| crystal | functional | remark | electron barrier height [eV] |
|---|---|---|---|
| hexagonal Ti (0001) on top of rhombohedral Cs2O (0001) | ML-r2SCAN+rVV10 with HSE06 band edges | this method failed a lab check | 1.7 |
| P4/mmm MnPt(101) on Pn-3m SiC2N4(111) | ML-r2SCAN+rVV10 with HSE06 band edges | this method failed a lab check | 2.9 |
| hexagonal Nb2AlC (0001) on top of GaSnSe (0001) [R-3m] | ML-r2SCAN+rVV10 with HSE06 band edges | this method failed a lab check | 0.3 |
| C2/m Ni3Sn4(001) on C2/c Li3TaO4(010) | ML-r2SCAN+rVV10 with HSE06 band edges | this method failed a lab check | 1.9 |
| trigonal Ni2In3 (10-10) on top of orthorhombic PbBi2S4 (100) | ML-r2SCAN+rVV10 with HSE06 band edges | this method failed a lab check | 0.0 |
| hexagonal Tm (10-10) on top of orthorhombic Si2N2O (100) | ML-r2SCAN+rVV10 with HSE06 band edges | this method failed a lab check; 4f levels left out | 2.9 |
| bcc W (100) on top of rhombohedral BaTiF6 (10-10) | ML-r2SCAN+rVV10 with HSE06 band edges | this method failed a lab check | 0.5 |
| rock-salt GdSb (100) on top of orthorhombic ScAlN2 (010) [wurtzite (10-10)] | ML-r2SCAN+rVV10 with HSE06 band edges | this method failed a lab check; 4f levels left out | 2.0 |
| tetragonal Ta2Se (001) on top of ferroelectric orthorhombic ZrO2 (210) | ML-r2SCAN+rVV10 with HSE06 band edges | this method failed a lab check | 2.2 |
| L12 NbRh3 (110) on top of α-GaGeTe (0001) | ML-r2SCAN+rVV10 with HSE06 band edges | this method failed a lab check | 0.5 |
| Pm-3m RuAl(110) on Cmc21 Si2N2O(110), fit 2 | ML-r2SCAN+rVV10 with HSE06 band edges | this method failed a lab check | 4.0 |
| CsCl-type ThTe (110) on top of tetragonal AgInS2 (110) | ML-r2SCAN+rVV10 with HSE06 band edges | this method failed a lab check | -0.1 |
| Pnma Co2Si(101) on Fm-3m BaSe(100) | ML-r2SCAN+rVV10 with HSE06 band edges | this method failed a lab check | 0.5 |
| tetragonal MoSi2 (001) on top of cubic AlAs (110) | ML-r2SCAN+rVV10 with HSE06 band edges | this method failed a lab check | 0.9 |
| P63/mmc AuSn(0001) on R-3m Ba2NF(0001) | ML-r2SCAN+rVV10 with HSE06 band edges | this method failed a lab check | 1.4 |
| cubic CoSi (110) on top of hexagonal SrP (10-10) | ML-r2SCAN+rVV10 with HSE06 band edges | this method failed a lab check | 0.4 |
| Pbcn W2C(101) on Fm-3m K2Te(111) | ML-r2SCAN+rVV10 with HSE06 band edges | this method failed a lab check | 0.1 |
| orthorhombic Y3Ge4 (001) on top of rhombohedral MgCN2 (11-20), coincidence cell 4 | ML-r2SCAN+rVV10 with HSE06 band edges | this method failed a lab check | 1.8 |
| orthorhombic Ag3Sn (100) on top of orthorhombic antiperovskite Sr3SiO (100) | ML-r2SCAN+rVV10 with HSE06 band edges | this method failed a lab check | 0.8 |
| cubic CoAl (110) on top of cubic NaBr (100) | ML-r2SCAN+rVV10 with HSE06 band edges | this method failed a lab check | 2.1 |
| hexagonal Hf2S (0001) on top of tetragonal AgTaF6 (001) | ML-r2SCAN+rVV10 with HSE06 band edges | this method failed a lab check | 1.0 |
| I4/mcm Mo5Si3(110) on R-3m Sb2Te3(0001) | ML-r2SCAN+rVV10 with HSE06 band edges | this method failed a lab check | -0.1 |
| hexagonal ScB2 (0001) on top of orthorhombic GeSe (100) | ML-r2SCAN+rVV10 with HSE06 band edges | this method failed a lab check | 0.2 |
| Fm-3m YSb(100) on F-43m CdSe(100) | ML-r2SCAN+rVV10 with HSE06 band edges | this method failed a lab check | 0.2 |